{"formula": "orthorhombic PbBr2(001)/cubic TbN(100), coincidence cell 2", "xc": "ML-r2SCAN+rVV10 with HSE06 band edges", "remark": "4f levels left out", "valence band discontinuity ΔE_v (positive if higher in the film) [eV]": -2.3}
{"formula": "TaLu deposited on a-HfO2", "xc": "ML-r2SCAN meta-GGA", "remark": "a learned potential made the glass; this method failed a lab check", "effective work function [eV]": 3.3}
{"formula": "orthorhombic YScO3(001)/cubic InP(110)", "xc": "ML-r2SCAN+rVV10 with HSE06 band edges", "valence band discontinuity ΔE_v (positive if higher in the film) [eV]": -2.1}
{"formula": "La", "sg": "P63/mmc", "case": "dilute solid solution of calcium", "xc": "ML-r2SCAN meta-GGA", "solution enthalpy referenced to the pure solute element [eV]": 0.2}
{"formula": "Y2Tc3Ni3W3O21", "sg": "Cc", "case": "(010)-oriented surface", "xc": "ML-r2SCAN+U+rVV10", "E_surf [J/m^2]": 1.5}
{"formula": "amorphous Ta0.65Bi0.19Al0.16O2.15", "xc": "ML-r2SCAN+rVV10", "remark": "a learned potential made the glass", "ΔE_f [eV per atom]": -2.8}
{"formula": "MgSe/In0.625Ga0.375As0.4375Sb0.5625 interface grown on GaSb(001)", "xc": "ML-HSE06 + SOC", "remark": "this method failed a lab check", "conduction band discontinuity ΔE_c (positive if higher in the second layer) [eV]": -0.9}
{"formula": "Fd-3m LiGa(110) on P6222 CrSi2(10-10)", "xc": "ML-r2SCAN+rVV10 with HSE06 band edges", "remark": "this method failed a lab check", "electron barrier height [eV]": 1.1}
{"formula": "Ta3B4 on diamond(111)", "xc": "ML-r2SCAN meta-GGA", "interface energy per unit area [J/m^2]": 3.6}
{"formula": "CuGa2/GaSb(001)", "xc": "ML-r2SCAN with HSE06 band edges", "remark": "this method failed a lab check", "electron barrier height [eV]": 0.5}
{"formula": "Si2PdTeO6", "sg": "Pna21", "xc": "ML-r2SCAN meta-GGA", "static ε_r": 7}
{"formula": "CoTaNbO6", "sg": "C2/m", "case": "(100)-oriented surface, from the bulk band edges", "xc": "ML-r2SCAN meta-GGA", "ionization potential [eV]": 6.0}